These calculated values have been blurred a little, so none is exact

approximate r2SCAN gives O-site F with an adjacent O vacancy carrying total charge +3 in ZrO2 (monoclinic) (remark: The guest and the vacancy have formal charges of one sign, so they may repel, and be kept together only by the definition) a migration barrier (within the (1 0 0) plane) of 1.59 eV. approximate HSE06 predicts that fluorine replacing an oxygen atom paired with an indium atom occupying a tin site in rutile SnO2 has a binding energy (attraction positive) for F_O(+1) + In_Sn(-1) → F_O–In_Sn(0) of 0.59 eV. approximate HSE06 predicts that a single N atom replacing P adjacent to a single P vacancy in cubic GaP (remark: N_P–v_P can rearrange into a lower defect; v_P can rearrange into a lower defect) has a binding energy with pair and constituents neutral of 0.07 eV. approximate HSE06 gives Sc on Hf's site next to a vacancy of O in o-HfO2 [Pca21] a binding energy with the Fermi level at mid-gap of 0.69 eV. approximate HSE06 gives the F_O-N_O pair in β-Ga2O3 a complex binding energy, F_O(+1) + N_O(+1) → F_O–N_O(+2) of -0.55 eV. approximate r2SCAN gives interstitially diffusing In [+1] in β-Si3N4 a kinetic barrier to long-range diffusion (along [0 0 1]) of 0.09 eV. approximate HSE06 predicts that the nearest-neighbour pair of Be on the C sublattice and one Mg atom in place of a host C atom in cubic diamond (C) has a ε(-1/-2) referenced to the valence band edge of 3.18 eV. approximate HSE06 gives N on C's site next to a vacancy of C in 4H-SiC a neutral-state association energy of 1.4 eV. approximate HSE06 predicts that the -1 state of interstitial Au atoms in SiO2 [P3221] (α-quartz) has a hopping barrier for long-range diffusion (along [0 0 1]) of 0.25 eV. approximate HSE06 predicts that a nearest-neighbor pair of lithium in place of one gallium atom and iron on the gallium site in wurtzite GaN [P63mc] has a binding energy with pair and constituents neutral of 0.37 eV. approximate HSE06 gives the C_O-Sc_Hf pair in HfZrO4 [Pc] (an ordered alloy) a binding energy of the pair in charge state +1 of 0.75 eV. approximate HSE06 gives Hf on In's site next to interstitial H in crystalline InGaZnO4, with Ga and Zn ordered in rows a stabilization energy of the pair in Hf_In(+1) + H_i(+1) → Hf_In–H_i(+2) of -0.26 eV. approximate HSE06 predicts that the Sn_Si-Zn_Si pair in silicon has a E_B (neutral) of 0.8 eV. approximate HSE06 predicts that Hf on Ge's site next to N on O's site in alpha-quartz GeO2 [P3121] has a binding energy of the pair in charge state +1 of 0.52 eV. approximate HSE06 gives the B_Al-H_i pair in wurtzite AlN [P63mc] a binding energy evaluated at the conduction band's bottom of 0.31 eV. approximate HSE06 predicts that a nearest-neighbor pair of substitutional C on the N sublattice and Al in place of one Si atom in sinoite (Si2N2O) (remark: the host may rearrange around Al_Si–C_N(+2)) has a stabilization energy of the pair in Al_Si(+1) + C_N(+1) → Al_Si–C_N(+2) of 1.79 eV.